Estimates, from a fitted model

Columns: ML-estimated band gap [electron volts]; ML-estimated microhardness [GPa]
In7Dy3O15, 3.35 9.1
Al0.39Ga0.61As, 1.93 6.2
Nd3K3P2O11, 6.15 5.1
CuIn0.8Al0.2S2 (I-42d, tetragonal), 1.70 2.98
In0.09Ga0.7As0.3P0.91, 1.42 6.5
Mg2AsO4F, 6.35 5.8
CrI2.25Br0.75, 1.01 1.48
Zn3.6Cu2.4S5Cl2, 2.15 1.86